# Learned estimates of DFT results

[ML-r²SCAN] trigonal Li63Al8N8 (P3m1): bulk elastic modulus = 21.0 GPa
[ML-r²SCAN+rVV10] triclinic PdZr6Cl2 (P-1): bulk elastic modulus = 90 GPa
[ML-r²SCAN] rhombohedral La7Mo7O30 (R-3): bulk elastic modulus = 126 GPa
[ML-r²SCAN] orthorhombic HoPtAl (Imm2): bulk elastic modulus = 122 GPa
[ML-r²SCAN] trigonal WAlGe (P3_212): bulk elastic modulus = 193 GPa
[ML-r²SCAN] orthorhombic Sc6Cu5Al (Cmmm): bulk elastic modulus = 93 GPa
[ML-r²SCAN] MnZr4P5 (I4/m): bulk elastic modulus = 125 GPa
[ML-r²SCAN+rVV10] orthorhombic Mg2AsI (Pna2_1): bulk elastic modulus = 31.2 GPa
[ML-r²SCAN] hexagonal Zr3Ni2Zn3 (P-62m): bulk elastic modulus = 122 GPa
[ML-r²SCAN] Cs2Rb2LiCaZnP3 (R-3m): bulk elastic modulus = 19.8 GPa
[ML-r²SCAN] TaNb14Pd (Cmmm): bulk elastic modulus = 181 GPa
[ML-r²SCAN+U] monoclinic Y7Cu16FeO32 (C2): bulk elastic modulus = 179 GPa